A fitted model's guesses (not calculations)

ML-r²SCAN+U predicts that monoclinic Cl5CoHgK [No. 15] has an average electron effective mass of 0.74 m_e.